Rough figures, taken from calculations and perturbed at random

Calculations on Cr_{i} diffusion in fluorite-type CaF2 (Fm-3m) (+1 charge state, unpaired electrons: 5) with approximate r2SCAN (remark: r2SCAN's barrier changed by -0.31 eV from the smaller supercell to the larger, so it may not be converged in the cell's size) yield a 3D migration barrier of 1.26 eV.
With approximate r2SCAN, we obtain for Cr_{i} diffusion in anatase TiO2 (I4_1/amd) (+3 charge state, unpaired electrons: 3) a 3D migration barrier of 1.43 eV.
With approximate r2SCAN, we obtain for Be-vacancy-assisted migration of Be-site In in wurtzite BeO (P6_3mc) (-1 charge state) a migration energy barrier E_m parallel to the (0 0 1) plane of 1.82 eV.
With approximate r2SCAN, we obtain for Li migration by the interstitial mechanism in GaP (F-43m) (zinc-blende, charge +1) a 3D migration barrier of 0.91 eV.
With approximate HSE06, we obtain for Ga migration by the interstitial mechanism in YOF (R-3m) (rhombohedral, charge +3) (remark: In r2SCAN a form with the displaced host atom further from the guest, or the host further rearranged, lies up to 0.4 eV below the lowest compact form; In r2SCAN the search met a form with two or more host atoms on other elements' sites, 2.1 eV under the path's top) a migration energy barrier E_m parallel to the (0 0 1) plane of 1.83 eV.
With approximate r2SCAN, we obtain for C_{i} diffusion in corundum Al2O3 (R-3c) (-2 charge state) a 3D migration barrier of 1.66 eV.
Calculations on Ta_{i} diffusion in α-quartz GeO2 (P3_121) (+5 charge state) with approximate r2SCAN (remark: r2SCAN's barrier changed by +0.38 eV from the smaller supercell to the larger, so it may not be converged in the cell's size) yield a 3D migration barrier of 1.51 eV.
With approximate r2SCAN, we obtain for Zr_{i} diffusion in ordered zinc-blende SiGe (F-43m) (neutral, unpaired electrons: 2) a 3D migration barrier of 2.26 eV.
Calculations on K_{i} diffusion in InP (+1 charge state) with approximate r2SCAN yield a 3D migration barrier of 1.9 eV.
Calculations on In-vacancy-assisted migration of In-site Ti in bixbyite In2O3 (Ia-3) (-2 charge state) with approximate r2SCAN (remark: The lowest form's or the saddle's largest moves, in the smaller cell and then in HSE06, add up to over 0.8 Å, so HSE06's value is less sure) yield a 3D migration barrier of 2.97 eV.
Calculations on Se-vacancy-assisted migration of Se-site Cl in ZnSe (+3 charge state) with approximate HSE06 (remark: The guest and the vacancy have formal charges of one sign, so they may repel, and be kept together only by the definition) yield a 3D migration barrier of 1.62 eV.
Calculations on Mo migration by the interstitial mechanism in Sc2O3 (Ia-3) (bixbyite, charge +2, unpaired electrons: 2) with approximate HSE06 yield a 3D migration barrier of 2.69 eV.
With approximate r2SCAN, we obtain for As_{i} diffusion in bixbyite Y2O3 (Ia-3) (-1 charge state) a 3D migration barrier of 1.25 eV.
With approximate r2SCAN, we obtain for Cu migration by the interstitial mechanism in ZrO2 (P21/c) (monoclinic, charge +2, unpaired electrons: 1) a 3D migration barrier of 2.69 eV.
With approximate r2SCAN, we obtain for In migration by the interstitial mechanism in CdTe (F-43m) (zinc-blende, charge +3) (remark: In r2SCAN a form with the displaced host atom further from the guest, or the host further rearranged, lies up to 0.6 eV below the lowest compact form) a 3D migration barrier of 1.14 eV.